Values estimated by a neural network

ML-r²SCAN run on B2O3 (space group I213) finished: estimated VBM–CBM gap = 7.24 eV
ML-r2SCAN+rVV10 run on Cu2BaGeS4 (space group I-42m) finished: estimated VBM–CBM gap = 1.21 eV
ML-r2SCAN+U run on ZnGeSiO5 (space group Pnma) finished: estimated VBM–CBM gap = 3.78 eV
ML-r²SCAN run on Zr2Nb3C4 (space group C2/m) finished: estimated VBM–CBM gap = 0.00 eV